Estimated by a model fitted to DFT

C2/c Ba2ZnO3(001) on R-3m RbDyO2(10-14) by surrogate r2SCAN+rVV10 => work of interfacial separation 0.82 J m-2
AgMg(110) on BN(0001) (layered boron nitride structure) by surrogate r2SCAN+rVV10 (remark: this method failed its lab check) => work of separation (WoS) 0.3 J m-2
ZrSi(111) grown on Pd7Se4(100) by surrogate r2SCAN+rVV10 => work of interfacial separation 2.81 J m-2
Ca3WO6(010) grown on Si(110) by surrogate r2SCAN+rVV10 => work of interfacial separation 1.89 J m-2
LaPd3(100) grown on Sb2Se3(100) by surrogate r2SCAN+rVV10 (remark: this method failed a lab check: work of separation) => work of interfacial separation 1.78 J m-2
Im-3m W(110) on Fm-3m RbBr(110) by surrogate r2SCAN+rVV10 (remark: this method failed a lab check: work of separation) => work of interfacial separation 0.47 J m-2
TaP(001) grown on YPO4(110) by surrogate r2SCAN+rVV10 (remark: this method failed a lab check: work of separation) => work of interfacial separation 1.61 J m-2
Im-3m K(100) on Pnnm CaCl2(010) by surrogate r2SCAN+rVV10 (remark: this method failed a lab check: work of separation) => work of interfacial separation 0.27 J m-2
P6/mmm ZrB2(10-11) on Pm-3m TmTl(111) by surrogate r2SCAN+rVV10 => work of interfacial separation 2.52 J m-2
YGe(010) grown on PtTe2(0001) by surrogate r2SCAN+rVV10 => work of interfacial separation 1.28 J m-2
TmAu(110) grown on FeAl6(111) by surrogate r2SCAN+rVV10 => work of interfacial separation 2.39 J m-2
Bi2Te2Se(0001) grown on SrV2O6(100) by surrogate r2SCAN+rVV10 => work of interfacial separation 0.23 J m-2
Ni(111) on MgAl2O4(001) (spinel structure) by surrogate r2SCAN+rVV10 (remark: this method failed a lab check: a work of adhesion's change between two substrates) => work of separation (WoS) 1.12 J m-2
NiSi(011) grown on hexagonal NbN(10-10) by surrogate r2SCAN+rVV10 => work of interfacial separation 2.04 J m-2
Ni3Sn4(001) grown on MgPd(100) by surrogate r2SCAN+rVV10 => work of interfacial separation 2.72 J m-2
PdCu3(100) grown on MnTiO3(0001) by surrogate r2SCAN+rVV10 (remark: this method failed a lab check: work of separation) => work of interfacial separation 1.37 J m-2